Throughout this document, values are a machine-learned model's estimates of what the named functional would produce, not calculations or measurements. Some random noise has been added.

System: Cd at a site normally held by Zn and the Bi_S substitutional defect side by side in zinc-blende ZnS; functional: ML-HSE06; pairing energy (isolated neutral defects minus neutral pair, positive if bound): 0.2 eV.
For reference, the ML-HSE06 defect binding energy (pair and separate parts all uncharged, positive means bound) for the Al_Ge substitutional defect with a single Ag interstitial as its nearest neighbour in rutile GeO2 is 3.66 eV.
For reference, the ML-HSE06 binding energy for the first-neighbour pair formed by the Co_i defect and the Al_i defect in rhombohedral LaAlO3 (remark: all defects neutral) is 0.6 eV.
Method: ML-HSE06; property: pair binding energy (energy of the isolated neutral defects minus that of the neutral pair); structure: H on the Te sublattice next to P substituting for Zn in zinc-blende ZnTe; value: about 2.17 eV.
The binding energy (drop in energy from two distant neutral defects to one neutral pair) obtained with ML-HSE06 for a pair of adjacent defects in SnO2 comprising the Cu interstitial and substitutional vanadium on the Sn site is 0.68 eV.
In this work, the pair binding energy for one Ta atom in an interstitial position taken up by the V_Ga defect in GaP (F-43m) (remark: all defects neutral) at the ML-HSE06 level is 5.3 eV.
The entry for a complex of a single Ru adatom and Cu occupying one Te site at nearest-neighbour separation in monolayer MoTe2 records the ML-HSE06 defect-pair binding energy (all species neutral, positive for attraction) as 1.1 eV.
For the nearest-neighbour configuration of one Si atom in place of a host Zn atom and a single Cr interstitial in crystalline InGaZnO4, with Ga and Zn ordered in rows, the ML-HSE06 pair binding energy (energy of the isolated neutral defects minus that of the neutral pair) is -0.7 eV.
Density functional theory with ML-HSE06 puts the pair stabilization energy (energy saved by combining two neutral defects into a neutral complex) for a pair of adjacent defects in rutile GeO2 comprising the Pt-on-Ge substitution and a single Au atom replacing Ge at 0.7 eV.
The ML-HSE06 value of the defect-defect binding energy for Y2O3 (Ia-3) containing Ca occupying one Y site and the Bi-on-Y substitution as nearest neighbours (remark: all defects neutral) is about 3.7 eV.
The ML-HSE06 result for the defect binding energy (pair and separate parts all uncharged, positive means bound) of the W_i defect and the Ta-on-W substitution on neighbouring sites in bulk 2H-WS2 is about 0.97 eV.
For the 1NN complex of the La-on-Mo substitution with substitutional Sb on the S site in bulk 2H-MoS2, the neutral-pair binding energy (positive when the pair is more stable than its separate neutral parts) expected from ML-HSE06 is -0.06 eV.
